Estimated by a model fitted to DFT

1. corundum aluminium oxide, Bi_i migration, q=+5: ML-predicted HSE06 migration barrier 4.51 eV
2. 3C-carborundum, Ti_i migration, q=+1: ML-predicted r2SCAN migration barrier 2.16 eV
3. rhombohedral lanthanum aluminum oxide, Si_i migration, q=+4: ML-HSE06 migration barrier 2.16 eV
4. aluminium (Al), migration of the As_Al–Vac_Al pair: estimated r2SCAN migration barrier 0.9 eV
5. rhombohedral yttrium oxide fluoride, Na_i migration, q=+1: surrogate HSE06 migration barrier 1.9 eV
6. indium(III) phosphide (InP), Al_i migration, q=+1: ML-HSE06 migration barrier 1.28 eV
7. fluorite-type nickel disilicide, migration of the Sb_Ni–Vac_Ni pair: ML-estimated r2SCAN migration barrier 3.41 eV
8. LiTaO3 (R3c), Ga migration by the interstitial mechanism, rhombohedral, charge +3: ML-r2SCAN migration barrier 1.82 eV
9. β-gallia, Te_i migration, q=+6: ML-predicted HSE06 migration barrier 2.43 eV
10. diamond-cubic carbon, Ru_i migration, q=+1: estimated r2SCAN migration barrier 2.76 eV
11. zinc(II) selenide (ZnSe), migration of the Sn_Zn–Vac_Zn pair, q=0: ML-estimated r2SCAN migration barrier 1.64 eV
12. monoclinic zirconium oxide, Co_i migration, q=0: estimated r2SCAN migration barrier 2.05 eV
13. TaN (P-6m2), vanadium migration by the vacancy mechanism, WC-type, on N's site, paired with a vacancy of N: ML-r2SCAN migration barrier 4.78 eV
14. rutile stannic oxide, Br_i migration, q=+3: ML-predicted HSE06 migration barrier 1.16 eV
15. TiO2 (P42/mnm), Fe migration by the interstitial mechanism, rutile, charge +2: ML-predicted r2SCAN migration barrier 1.62 eV
16. cadmium(II) telluride (CdTe), migration of the S_Te–Vac_Te pair, q=0: ML-estimated r2SCAN migration barrier 1.82 eV
17. C54 titanium disilicide, migration of the Mg_Si–Vac_Si pair: ML-estimated r2SCAN migration barrier 1.34 eV
18. titanium mononitride (TiN), migration of the Fe_Ti–Vac_Ti pair: surrogate r2SCAN migration barrier 3.3 eV
19. ordered zinc-blende In0.5Ga0.5As, Si_i migration, q=0: estimated r2SCAN migration barrier 0.66 eV
20. AlN (P63mc), C migration by the interstitial mechanism, wurtzite, charge 0: estimated r2SCAN migration barrier 1.83 eV
21. SnO (P4/nmm), Cr migration by the interstitial mechanism, tetragonal, charge +2: estimated HSE06 migration barrier 0.76 eV
22. elemental silicon (Si), Al_i migration, q=0: ML-predicted r2SCAN migration barrier 1.38 eV
23. ordered ferroelectric Hf0.5Zr0.5O2, Cd_i migration, q=+2: surrogate r2SCAN migration barrier 1.66 eV
24. BAs (F-43m), Be migration by the vacancy mechanism, zinc-blende, on B's site, paired with a vacancy of B, charge 0: surrogate r2SCAN migration barrier 2.97 eV